Calculated results with some random noise added

Calculations on Mg_Ga with a neighbouring V_Ga with charge -4 in GaN (wurtzite) with approximate r2SCAN (remark: The guest and the vacancy have formal charges of one sign, so they may repel, and be kept together only by the definition) yield a hopping barrier for long-range diffusion (within the (0 0 1) plane) of 2.15 eV.